crystal, symmetry, theory, hydrostatic pressure coefficient of the energy gap [meV/GPa]
TiLu2S5, C2/m, ML-r2SCAN+rVV10, -54
NH4CH2NO2, Pca21, ML-r2SCAN+rVV10, 127
Sc5Y3O12, Ia-3d, ML-DFT (r2SCAN), -2
Ti2HfLu6O15, P21, ML-DFT (r2SCAN), 1
Ge4H6BaO6, P21/c, ML-r2SCAN+rVV10, -49
TaMgF7, P21/m, ML-DFT (r2SCAN), 3
ZnHgSi3O8, P-1, ML-DFT (r2SCAN), 29
MoMgBaF7, P21/c, ML-r2SCAN+U, 29